According to ML-r2SCAN+U, Ca₂Te₃O₈ in P1, triclinic has a largest effective e_31 of a substrate-clamped film of 0.76 C/m².
According to ML-DFT-r2SCAN, SrSi6N8 in Imm2 has a largest effective e_31 of a substrate-clamped film of 0.83 C/m².
According to ML-r2SCAN+rVV10 and r2SCAN, SnAlAgSe₄ in I-4, tetragonal has a largest effective e_31 of a substrate-clamped film of 0.233 C/m².
According to ML-DFT-r2SCAN, Bi₂Ta₃Te₅ in I-43m, cubic has a largest effective e_31 of a substrate-clamped film of 0.065 C/m².
At the ML-r2SCAN+rVV10 and r2SCAN level, AlAgSiSe₄ in I-4, tetragonal shows a largest effective e_31 of a substrate-clamped film of 0.197 C/m².
At the ML-DFT-r2SCAN level, CaN in P-62m, hexagonal shows a largest effective e_31 of a substrate-clamped film of 0.38 C/m².
According to ML-r2SCAN+rVV10 and r2SCAN, CaBa₂SbAs in Cmc2₁, orthorhombic has a largest effective e_31 of a substrate-clamped film of 0.273 C/m².
According to ML-DFT-r2SCAN, Ba₂Rb₂O₃ in I2₁3, cubic has a largest effective e_31 of a substrate-clamped film of 0.147 C/m².